A fitted model's guesses for real and hypothetical materials (not first-principles results).

Q: What does ML-r2SCAN with HSE06's shift give for a-Si0.56Al0.36La0.08O1.78 (remark: a learned potential made the glass; this method failed a lab check)?
A: The predicted optical gap E_opt from Tauc extrapolation is 6.7 eV.

Q: What does ML-r2SCAN with HSE06's shift give for amorphous Si50Al31Y19 oxynitride with 30% N (remark: a learned potential made the glass; this method failed a lab check)?
A: The predicted optical gap E_opt from Tauc extrapolation is 5.0 eV.

Q: What does ML-r2SCAN with HSE06's shift give for a-Hf0.4Y0.32La0.15Ta0.13O1.83 (remark: a learned potential made the glass; this method failed a lab check)?
A: The predicted optical gap E_opt from Tauc extrapolation is 5.2 eV.

Q: What does ML-r2SCAN with HSE06's shift give for amorphous Hf83Ta10Al7 oxide (remark: a learned potential made the glass; this method failed a lab check)?
A: The predicted optical gap E_opt from Tauc extrapolation is 5.1 eV.

Q: What does ML-r2SCAN with HSE06's shift give for amorphous Cu56Ba44 oxide (remark: a learned potential made the glass; this method failed a lab check)?
A: The predicted optical gap E_opt from Tauc extrapolation is 3.4 eV.

Q: What does ML-r2SCAN with HSE06's shift give for amorphous Ga39Si38Mg12Al11 oxide (remark: a learned potential made the glass; this method failed a lab check)?
A: The predicted optical gap E_opt from Tauc extrapolation is 4.5 eV.

Task: estimate the ML-r2SCAN with HSE06's shift result for amorphous Si79Cu21 oxide (remark: a learned potential made the glass; this method failed a lab check).
Answer: predicted optical gap E_opt from Tauc extrapolation 4.9 eV

Q: What does ML-r2SCAN with HSE06's shift give for amorphous silicon barium boron oxynitride (Si0.49Ba0.27B0.24O0.805N0.537) (remark: a learned potential made the glass; this method failed a lab check)?
A: The predicted optical gap E_opt from Tauc extrapolation is 4.8 eV.

Task: estimate the ML-r2SCAN with HSE06's shift result for a-Nb0.44Ta0.29W0.23Pb0.04O2.56 (remark: a learned potential made the glass; this method failed a lab check).
Answer: predicted optical gap E_opt from Tauc extrapolation 4.1 eV

Q: What does ML-r2SCAN with HSE06's shift give for amorphous B67La20Si9Ti4 oxide (remark: a learned potential made the glass; this method failed a lab check)?
A: The predicted optical gap E_opt from Tauc extrapolation is 5.0 eV.

Task: estimate the ML-r2SCAN with HSE06's shift result for a-Sb0.45S0.35Se0.2 (remark: a learned potential made the glass; this method failed a lab check).
Answer: predicted optical gap E_opt from Tauc extrapolation 1.3 eV

Task: estimate the ML-r2SCAN with HSE06's shift result for a-Al0.58B0.31Zr0.11O1.55 (remark: a learned potential made the glass; this method failed a lab check).
Answer: predicted optical gap E_opt from Tauc extrapolation 5.7 eV

Task: estimate the ML-r2SCAN with HSE06's shift result for amorphous Cu54Zr28Si18 oxide (remark: a learned potential made the glass; this method failed a lab check).
Answer: predicted optical gap E_opt from Tauc extrapolation 4.1 eV

Task: estimate the ML-r2SCAN with HSE06's shift result for amorphous Hf58Ta31B11 oxide (remark: a learned potential made the glass; this method failed a lab check).
Answer: predicted optical gap E_opt from Tauc extrapolation 4.9 eV

Q: What does ML-r2SCAN with HSE06's shift give for amorphous magnesium silicon aluminum lanthanum oxynitride (Mg0.39Si0.39Al0.14La0.08O0.6N0.6) (remark: a learned potential made the glass; this method failed a lab check)?
A: The predicted optical gap E_opt from Tauc extrapolation is 4.6 eV.

Task: estimate the ML-r2SCAN with HSE06's shift result for a-Ga0.44La0.24Ge0.22Si0.1O1.66 (remark: a learned potential made the glass; this method failed a lab check).
Answer: predicted optical gap E_opt from Tauc extrapolation 4.7 eV

Task: estimate the ML-r2SCAN with HSE06's shift result for a-Al0.29La0.26Zr0.26Ti0.19O1.72 (remark: a learned potential made the glass; this method failed a lab check).
Answer: predicted optical gap E_opt from Tauc extrapolation 4.6 eV

Q: What does ML-r2SCAN with HSE06's shift give for amorphous Hf46Te37B17 oxide (remark: a learned potential made the glass; this method failed a lab check)?
A: The predicted optical gap E_opt from Tauc extrapolation is 4.1 eV.

Q: What does ML-r2SCAN with HSE06's shift give for amorphous Bi32Sn13Te43Se12 (remark: a learned potential made the glass; this method failed a lab check)?
A: The predicted optical gap E_opt from Tauc extrapolation is 0.7 eV.

Q: What does ML-r2SCAN with HSE06's shift give for glassy Hf–P–O (17.7 at.% Hf, 13.4 at.% P and 68.9 at.% O) (remark: a learned potential made the glass; this method failed a lab check)?
A: The predicted optical gap E_opt from Tauc extrapolation is 6.1 eV.

Q: What does ML-r2SCAN with HSE06's shift give for a-Si0.63Mg0.25K0.12O1.57 (remark: a learned potential made the glass; this method failed a lab check)?
A: The predicted optical gap E_opt from Tauc extrapolation is 6.1 eV.

Q: What does ML-r2SCAN with HSE06's shift give for amorphous Ni79Zn21 oxide (remark: a learned potential made the glass; this method failed a lab check)?
A: The predicted optical gap E_opt from Tauc extrapolation is 3.4 eV.

Q: What does ML-r2SCAN with HSE06's shift give for amorphous Ge45Ag29S26 (remark: a learned potential made the glass; this method failed a lab check)?
A: The predicted optical gap E_opt from Tauc extrapolation is 0.4 eV.

Q: What does ML-r2SCAN with HSE06's shift give for a-S0.62Se0.28As0.1 (remark: a learned potential made the glass; this method failed a lab check)?
A: The predicted optical gap E_opt from Tauc extrapolation is 2.0 eV.